Estimated by a model fitted to DFT

Q: What does surrogate r2SCAN give for aluminum-vacancy-assisted migration of aluminum-site sodium in corundum alumina (-5 charge state)?
A: The migration barrier is 2.51 eV.

Q: What does ML-estimated HSE06 give for the complex formed by a substitutional fluorine impurity at the carbon site and a substitutional chlorine impurity at the carbon site in 4H-silicon carbide?
A: The pairing energy for Fermi level at the valence band maximum (energy cost of separating the pair) is -2.36 eV.